the (311̄) ZnV₂O₆ surface in C2/m, monoclinic was studied in ML-r2SCAN+rVV10, where its surface energy γ equals 0.79 J m-2.

the (112̄1) Na₂Y₅B₈ surface in P3̄m1, trigonal was studied in ML-r2SCAN, where its workfunction equals 2.92 eV.